Task: estimate the ML-r2SCAN result for Li3CdHg2Se12 (lithium cadmium mercury selenide) [P1, No. 1].
Answer: r2SCAN electronic dielectric constant 7.57